Surrogate-model predictions

1. P-6m2 TaN(10-11) on Im-3m W(110): ML-estimated r2SCAN+rVV10 work of separation W_sep 4.76 J m⁻²
2. cubic PtAl(111) on a rhombohedral Bi(0001) substrate: ML-estimated r2SCAN+rVV10 work of separation W_sep 1.56 J m⁻²